Values estimated by a neural network for possibly hypothetical materials (not calculations):

Calculations on bilayer Mg2Al2S5 with ML-r2SCAN+rVV10 (remark: this method failed a lab check) yield a work of separation of 0.246 J/m². Calculations on Cu with H in solid solution (900 K) with ML-r2SCAN meta-GGA yield a free energy of segregation to grain boundaries of -0.19 eV. Calculations on rhombohedral AgIClF (R3m, rhombohedral) with ML-r2SCAN+rVV10 yield an electron effective mass of 0.54 m_e. Calculations on amorphous Al42Si31La27 oxide with an ML model of a learned potential yield a density of 3.78 g/cm³. With ML-HSE06 hybrid DFT, we obtain for Li2TlCoO4 (I-42m) a predicted band gap of 2.16 eV. Calculations on the (0001) surface of CuAsSe2 (P3m1) with ML-r2SCAN meta-GGA yield a surface energy of 0.19 J/m2. With ML-HSE06 hybrid DFT, we obtain for monoclinic CaTi₂O₅ (Cm, monoclinic) a predicted band gap of 3.92 eV. With ML-HSE06 + SOC, we obtain for Al0.9375Ga0.0625As0.375Sb0.625/In0.0625Al0.9375Sb on ZnTe(001) (remark: this method failed a lab check) an electron barrier from the first layer into the second of 0.16 eV.